# Output of a DFT surrogate for known or invented materials (not first-principles results)

At the ML-r²SCAN+rVV10 with HSE06 band edges level, the Ca-ended CaSnO3(010)–Mg(0001) interface shows a barrier height ΦBn of 0.01 eV.
At the ML-r²SCAN+rVV10 with HSE06 band edges level, the corundum-structured In2O3(01−12)–CuZn(110) interface shows a barrier height ΦBn of -0.12 eV.
According to ML-r²SCAN+rVV10 with HSE06 band edges, the Sr-ended SrZrO3(010)–Sn(100) interface has a barrier height ΦBn of 1.60 eV.
At the ML-r²SCAN+rVV10 with HSE06 band edges level, the ZnF2(100)–Sn(100) interface shows a barrier height ΦBn of 0.51 eV.
According to ML-r²SCAN+rVV10 with HSE06 band edges, the Ta2O5(110)–Ni(111) interface has a barrier height ΦBn of 1.87 eV.
At the ML-r²SCAN+rVV10 with HSE06 band edges level, Sr(111) on LiGaO2(100) (β-NaFeO2 structure) shows a barrier height ΦBn of 0.71 eV.
At the ML-r²SCAN+rVV10 with HSE06 band edges level, the Na2O(111)–Zn(0001) interface shows a barrier height ΦBn of 1.70 eV.
At the ML-r²SCAN+rVV10 with HSE06 band edges level, the SnO2(110)–Y(0001) interface shows a barrier height ΦBn of -0.54 eV.
According to ML-r²SCAN+rVV10 with HSE06 band edges, the KBr(001)–Zn(0001) interface has a barrier height ΦBn of 2.66 eV.
According to ML-r²SCAN+rVV10 with HSE06 band edges, the LiF(001)–Na(110) interface has a barrier height ΦBn of 4.65 eV.
At the ML-r²SCAN+rVV10 with HSE06 band edges level, Ca(111) on AlN(11−20) (wurtzite structure) shows a barrier height ΦBn of 2.39 eV.
At the ML-r²SCAN+rVV10 with HSE06 band edges level, the BaO-ended BaTiO3(001)–CuPd(110) interface shows a barrier height ΦBn of 1.97 eV.
At the ML-r²SCAN+rVV10 with HSE06 band edges level, the LaInO3(001)–CuPd(110) interface shows a barrier height ΦBn of 1.98 eV.
According to ML-r²SCAN+rVV10 with HSE06 band edges, the MgF2(110)–Ag(001) interface has a barrier height ΦBn of 2.63 eV.
At the ML-r²SCAN+rVV10 with HSE06 band edges level, the diamond-structured C(001)–Sn(100) interface shows a barrier height ΦBn of 4.43 eV.
According to ML-r²SCAN+rVV10 with HSE06 band edges, the Al2SiO5(001)–RuAl(110) interface has a barrier height ΦBn of 3.54 eV.
At the ML-r²SCAN+rVV10 with HSE06 band edges level, Re(0001) on SiO2(001) (α-cristobalite structure) shows a barrier height ΦBn of 3.37 eV.
According to ML-r²SCAN+rVV10 with HSE06 band edges, Mo(110) on LiTaO3(11−20) (lithium niobate structure) has a barrier height ΦBn of 1.18 eV.
According to ML-r²SCAN+rVV10 with HSE06 band edges, the BaO-ended BaZrO3(001)–AgMg(110) interface has a barrier height ΦBn of 1.34 eV.
According to ML-r²SCAN+rVV10 with HSE06 band edges, the SrF2(111)–CoAl(110) interface has a barrier height ΦBn of 3.18 eV.
According to ML-r²SCAN+rVV10 with HSE06 band edges, the ZnTiO3(0001)–RuAl(110) interface has a barrier height ΦBn of 1.65 eV.
According to ML-r²SCAN+rVV10 with HSE06 band edges, the baddeleyite-structured HfO2(111)–Zn(0001) interface has a barrier height ΦBn of 1.50 eV.
At the ML-r²SCAN+rVV10 with HSE06 band edges level, the ThO2(110)–Sb(0001) interface shows a barrier height ΦBn of 4.56 eV.
At the ML-r²SCAN+rVV10 with HSE06 band edges level, the Mg2SiO4(100)–Cr(110) interface shows a barrier height ΦBn of 2.74 eV.
According to ML-r²SCAN+rVV10 with HSE06 band edges, the corundum-structured Al2O3(0001)–AgMg(110) interface has a barrier height ΦBn of 3.60 eV.
According to ML-r²SCAN+rVV10 with HSE06 band edges, Ta(110) on B2O3(01−11) (trigonal boria structure) has a barrier height ΦBn of 3.28 eV.
According to ML-r²SCAN+rVV10 with HSE06 band edges, AgMg(110) on ZrO2(111) (baddeleyite structure) has a barrier height ΦBn of 0.86 eV.
According to ML-r²SCAN+rVV10 with HSE06 band edges, Co(0001) on BaF2(111) (fluorite structure) has a barrier height ΦBn of 3.29 eV.
According to ML-r²SCAN+rVV10 with HSE06 band edges, the CaTiO3(100)–Pt3Sn(111) interface has a barrier height ΦBn of 0.54 eV.
At the ML-r²SCAN+rVV10 with HSE06 band edges level, the LaOCl(001)–Fe(110) interface shows a barrier height ΦBn of 1.55 eV.
At the ML-r²SCAN+rVV10 with HSE06 band edges level, the SrF2(111)–Sb(0001) interface shows a barrier height ΦBn of 4.14 eV.
At the ML-r²SCAN+rVV10 with HSE06 band edges level, the LaScO3(100)–TiN(001) interface shows a barrier height ΦBn of 1.63 eV.